Task: estimate the ML-r2SCAN meta-GGA result for crystalline HfYC2 on amorphous HfO2 (remark: a learned potential made the glass).
Answer: unrelaxed interfacial separation energy per unit area 3.68 J m⁻²

Task: estimate the ML-r2SCAN meta-GGA result for largely disordered Ta₃Be deposited on a-HfO₂ (remark: a learned potential made the glass).
Answer: unrelaxed interfacial separation energy per unit area 3.70 J m⁻²

Task: estimate the ML-r2SCAN meta-GGA result for CdPt deposited on a-HfO₂ (remark: a learned potential made the glass).
Answer: unrelaxed interfacial separation energy per unit area 1.17 J m⁻²

Task: estimate the ML-r2SCAN meta-GGA result for CoSi₃ deposited on a-SiO₂ (remark: a learned potential made the glass).
Answer: unrelaxed interfacial separation energy per unit area 0.50 J m⁻²